# Values estimated by a neural network for possibly hypothetical materials

Calculations on Tl2SnI4 (Cmmm) with ML-r2SCAN and r2SCAN+rVV10 yield a static dielectric constant of 21.
Calculations on Ni3GaB (Pm-3m) with ML-DFT (PBEsol) yield a resistivity at 300 K of 40 μΩ cm.
With ML-r2SCAN meta-GGA, we obtain for the Mg3ZnNiAg3Pt2(100) surface (P4mm) a work function of 4.0 eV.
With ML-DFT (PBEsol), we obtain for the CaNbAl11(10-1) surface (C2/m) a surface energy of 1.1 J/m².
With ML-r2SCAN meta-GGA, we obtain for the HfV2C3(51-1) surface (C2/m) a work function of 3.8 eV.
Calculations on melt-quenched amorphous Ge0.38In0.3Se0.17Te0.15 with ML-r2SCAN+rVV10 (remark: a learned potential made the glass) yield a formation energy of -0.1 eV/atom.
Calculations on Cs2NaIrO6 (P1) with ML-r2SCAN meta-GGA yield a predicted band gap of 0.6 eV.
With an ML model of a dielectric-dependent hybrid + spin-orbit coupling, we obtain for the junction between LaScO3 and NaxAg1−xTaO3 (x = 0.5) on GdScO3(001) (remark: this method failed a lab check) a hole barrier from the first layer into the second of -0.4 eV.
With ML-r2SCAN and HSE06, we obtain for Cu3V2O8 (P-1) an electronic permittivity of 4.4.
Calculations on CaMg2Be3Zn3S9 (Cc) with ML-r2SCAN+rVV10 yield a hole mass of 1.4 m_e.
Calculations on C4H10I2FeN2 (C2/c) with ML-r2SCAN+rVV10 and HSE06 yield a static dielectric constant of 4.7.
Calculations on a Cu_Zn center in ZnSnSbAs (Cc) with ML-DD-RSH-CAM (remark: further charges may be stable) yield a transition level above valence band (0/-1) of 0.0 eV.